Approximate values: calculated results with some random noise added.

The table lists the approximate PBE0 binding energy (positive if they attract) (F_O(+1) + v_Si(-4) → F_O–v_Si(-3)) for a F-for-O substitution next to the Si vacancy (F<sub>O</sub>–V<sub>Si</sub>) in zircon (O<sub>4</sub>SiZr) (remark: F_O–v_Si can rearrange into a lower defect; v_Si can rearrange into a lower defect) as 3.35 eV.
We report the approximate PBE0 binding energy (positive if they attract) (Si_Al(+1) + v_Al(-1) → Si_Al–v_Al(0)) for Si on Al's site next to a vacancy of Al in wurtzite AlN (P63mc) (remark: v_Al can rearrange into a lower defect) as about 1.20 eV.
Density functional theory with approximate DFT-r2SCAN puts the segregation energy at the deepest site for W in Ag at 450 K at -0.5 eV.
At the approximate DFT-r2SCAN level, the free energy of segregation to grain boundaries for W dissolved in Au at 650 K is -0.24 eV.
For the migration barrier (in all three dimensions) of Ru<sub>i</sub> diffusion in tetragonal O<sub>3</sub>SrTi (#140, tetragonal, 4+ charge state, unpaired electrons: 2) (remark: The search reached its limit of time before it had tried every likely hop, so a lower path is likelier than usual; The test that the top is a first-order saddle didn't settle), approximate DFT-r2SCAN yields about 0.12 eV.
In the case of C replacing Ge or Si at the interface between Ge and the Si(001) substrate (0.84×10¹⁴ per cm²), the shift of the band offsets (Ge less Si) from approximate DFT-r2SCAN is 0.0 eV.
For the transition level above valence band (0/-1) for a Ga-for-Zr substitution next to a Nb-for-Zr substitution (Ga<sub>Zr</sub>–Nb<sub>Zr</sub>) in monoclinic O<sub>2</sub>Zr (#14), the approximate DFT-HSE06 value is about 4.4 eV.
This section concerns Ga on Mg's site next to a vacancy of Mg in MgO (Fm-3m), whose transition level above valence band (0/-1) in approximate PBE0 is about 0.4 eV.
The approximate DFT-HSE06 value of the migration barrier (within the (0 0 1) plane) for C<sub>i</sub> diffusion in hexagonal OZn (#186, wurtzite, 4+ charge state) is 1.25 eV.
Entry for a Be-for-B substitution next to the B vacancy (Be<sub>B</sub>–V<sub>B</sub>) in hexagonal BN (remark: Be_B–v_B(0) can rearrange into a lower defect; Be_B–v_B(0) has rearranged away from the named sites; Be_B–v_B can rearrange into a lower defect; v_B can rearrange into a lower defect): approximate PBE0 binding energy (positive if they attract) (Be_B(0) + v_B(0) → Be_B–v_B(0)) = about 2.41 eV.
Note that the approximate r²SCAN (Ansatz, on a learned potential's structure, grain ang: 14, mesh ang: 32, relaxed ang: 10) segregation energy per defect for a Σ7 (123) boundary in rhodium with oxygen occupying interstitial position 2 is -0.5 eV.
What does approximate r²SCAN+rVV10 with HSE06 band edges give for the hole barrier from the lower sheet into the upper of a ZrSeS/bismuth telluride van der Waals heterostructure (remark: this method failed a lab check: barrier for holes)? about 0.61 eV.
Estimated segregation energy (from the interior of GaN) for interstitial F at the Al<sub>0.25</sub>Ga<sub>0.75</sub>N/GaN(0001) interface (0.95×10¹⁴ per cm²) (approximate DFT-r2SCAN): about -0.1 eV.
Approximate DFT-r2SCAN | Ti dissolved in Au at 750 K | segregation energy at the deepest site | about -0.4 eV
For a potassium tantalate/BaZr<sub>x</sub>Ti<sub>1−x</sub>O<sub>3</sub> (x = 0.5) heterostructure, strained to KTaO<sub>3</sub> (001), we find the approximate dielectric-dependent hybrid with spin–orbit coupling hole barrier from the first layer into the second to be about -0.12 eV.
Evaluating the hole barrier from the lower sheet into the upper for a bismuth oxychloride/Mo<sub>x</sub>W<sub>1−x</sub>Se<sub>2</sub> (x = 0.5) van der Waals heterostructure (remark: this method failed a lab check: barrier for holes) with approximate r²SCAN+rVV10 with HSE06 band edges gives about 2.3 eV.
